{"compound": "Sr(001) on AlF3(01−12) (rhombohedral trifluoride structure)", "method": "ML-r2SCAN+rVV10", "remark": "this method failed a lab check", "ideal work of separation (W_sep) [J/m2]": 1.10}
{"compound": "Ag(001) on NiSi(111) (MnP structure)", "method": "ML-r2SCAN+rVV10", "remark": "this method failed a lab check", "ideal work of separation (W_sep) [J/m2]": 2.21}
{"compound": "TiN(001) on B-ended Ta2B(001) (CuAl2 structure)", "method": "ML-r2SCAN+rVV10", "remark": "this method failed a lab check", "ideal work of separation (W_sep) [J/m2]": 2.67}
{"compound": "Mo(110)/CoSi2(111) stack", "method": "ML-r2SCAN+rVV10", "remark": "this method failed a lab check", "ideal work of separation (W_sep) [J/m2]": 4.46}
{"compound": "Zr(0001) on ZrN(110) (rock salt structure)", "method": "ML-r2SCAN+rVV10", "remark": "this method failed a lab check", "ideal work of separation (W_sep) [J/m2]": 3.96}
{"compound": "Pd(111)/ZrN(001) stack", "method": "ML-r2SCAN+rVV10", "remark": "this method failed a lab check", "ideal work of separation (W_sep) [J/m2]": 3.58}
{"compound": "Ni(111) on HfN(110) (rock salt structure)", "method": "ML-r2SCAN+rVV10", "remark": "this method failed a lab check", "ideal work of separation (W_sep) [J/m2]": 3.91}
{"compound": "Ta(110) on ZnWO4(010) (wolframite structure)", "method": "ML-r2SCAN+rVV10", "remark": "this method failed a lab check", "ideal work of separation (W_sep) [J/m2]": 2.19}